Estimated by a model fitted to DFT

- sapphire (Al2O3), S on O's site next to Ti on Al's site: ML-estimated HSE06 (remark: shallow levels aren't counted) CBM-referenced depth of ε(0/-1) 1.95 eV
- wurtzite GaN, Li_i-Mn_i pair: ML-HSE06 (remark: shallow levels aren't counted) ε(+2/+1) measured down from the conduction band edge 1.3 eV
- rock-salt MgO, 1NN complex of the Li_i defect with the Cu_i defect: ML-HSE06 (remark: shallow levels aren't counted) CBM-referenced depth of ε(+2/0) 1.25 eV
- zinc-blende SiGe, complex of P replacing a Si atom and Pd replacing a Si atom, an ordered alloy: ML-predicted HSE06 binding energy evaluated at the valence band's top 0 eV
- wurtzite AlN, complex of Se on the N site and a vacant Al site: surrogate HSE06 reaction energy gain for Se_N(+1) + v_Al(+1) + h⁺ → Se_N–v_Al(+3) 3.78 eV
- bixbyite In2O3 (Ia-3), substitutional Li on the In site and one F atom in an interstitial position side by side: ML-predicted HSE06 (remark: shallow levels aren't counted) thermodynamic charge transition level (-2/-3) from the valence band 2.2 eV
- TiSi2 (Fddd), vacancy-assisted Mo on Si sites (with V_Si), C54: estimated r2SCAN migration barrier 1.6 eV
- 2H-MoS2 (P63/mmc), B replacing a Mo atom paired with Hf replacing a Mo atom: estimated HSE06 Fermi-level-dependent binding energy at the valence band's top 0.82 eV
- SiC (F-43m), C-site Mn with an adjacent C vacancy carrying total charge -2, 3C: surrogate r2SCAN migration barrier 4.26 eV
- zinc-blende ZnSe, Cl_Se-Hf_Zn pair: surrogate HSE06 binding energy when E_F lies at the valence band's top -0.85 eV
- diamond (C), 1NN complex of an interstitial C atom with one O atom in place of a host C atom: ML-predicted HSE06 binding energy (positive if they attract) (O_C(+1) + C_i(0) → O_C–C_i(+1)) 4.61 eV
- beta-Ga2O3 (C2/m), W_Ga substitution beside Sc replacing a Ga atom: ML-predicted HSE06 binding energy of the +1 complex 0.04 eV
- tungstenite (WS2) (P63/mmc), Hf_W-Sb_W complex: ML-predicted HSE06 binding energy (positive if they attract) (between neutral defects) 0.07 eV
- InGaZnO4 (P2/m), mobile interstitial Ca in the +2 charge state, ordered crystalline: ML-r2SCAN diffusion barrier 1.08 eV
- zinc-blende InP, Si substituting for In beside a Sb_In substitution: ML-HSE06 energy gain upon Sb_In(+1) + Si_In(+1) → Sb_In–Si_In(+2) -0.23 eV
- baddeleyite (ZrO2), Na_Zr substitutional defect adjacent to one Be atom in an interstitial position: ML-predicted HSE06 (remark: shallow levels aren't counted) transition level above valence band (+2/+1) 0.27 eV
- bixbyite scandia, interstitial vanadium diffusion, +3 charge state: ML-predicted r2SCAN migration barrier 1.84 eV
- zinc-blende ZnTe, Ti_Zn-Zn_i pair: estimated HSE06 binding energy associated with Ti_Zn(0) + Zn_i(+2) → Ti_Zn–Zn_i(+2) 0.6 eV
- β-Si3N4, nearest-neighbor pair of zinc at a silicon site and a Si_N substitution: surrogate HSE06 binding energy (positive if they attract) (between neutral defects) 6.06 eV
- quartz-type GeO2, one Li atom in an interstitial position and one Mg atom in place of a host Ge atom on neighbouring sites: estimated HSE06 binding energy of the complex formed via Mg_Ge(-2) + Li_i(+1) → Mg_Ge–Li_i(-1) 2.18 eV
- ZnS (F-43m), migration of interstitial cobalt, zinc-blende, charge 0: ML-r2SCAN migration barrier 0.4 eV
- polar orthorhombic HfO2, interstitial Hf atom next to Ba occupying one Hf site: ML-predicted HSE06 (remark: shallow levels aren't counted) distance of the +2/0 level below the conduction band 1.88 eV
- YOF (R-3m), interstitial Pt atoms carrying total charge +2, rhombohedral: estimated HSE06 long-range migration barrier 2.23 eV
- diamond-cubic Ge, Cl-on-Ge substitution adjacent to B at a site normally held by Ge: ML-estimated HSE06 (remark: shallow levels aren't counted) +2/+1 ionization level above the VBM 0.3 eV
- zinc-blende BN, Hf_B-Sr_B pair: ML-predicted HSE06 (remark: shallow levels aren't counted) transition level above valence band (+2/+1) 0.62 eV
- alpha-SnO (P4/nmm), Mg on Sn's site next to interstitial Cl: ML-predicted HSE06 (remark: shallow levels aren't counted) +1/-1 ionization level above the VBM 0.23 eV
- BAs (F-43m), H(i), q = +1, zinc-blende: ML-predicted r2SCAN migration barrier 0.62 eV
- α-quartz SiO2, Zn on the Si sublattice paired with As on the O sublattice at nearest-neighbour distance: surrogate HSE06 binding energy with the Fermi level at the conduction band's bottom -1.09 eV
- Hf0.5Zr0.5O2 in hafnia's polar orthorhombic form, with Hf and Zr in alternate (001) planes, Cd_Hf-La_Hf complex: ML-predicted HSE06 (remark: shallow levels aren't counted) transition level above valence band (0/-1) 0.9 eV
- Cu2O (Pn-3m), W migration by the interstitial mechanism, cuprite, charge +1: surrogate HSE06 kinetic barrier to long-range diffusion 1.23 eV
- zircon, ZrSiO4, one Hf atom in place of a host Zr atom as a nearest neighbour of the Hf-on-Zr substitution: surrogate HSE06 energy lowering upon pairing, Hf_Zr(-1) + Hf_Zr(0) → Hf_Zr–Hf_Zr(-1) 0.17 eV
- ZB GaAs, W on Ga's site next to a vacancy of Ga: ML-estimated HSE06 (remark: shallow levels aren't counted) thermodynamic 0/-1 level above the valence band 0.78 eV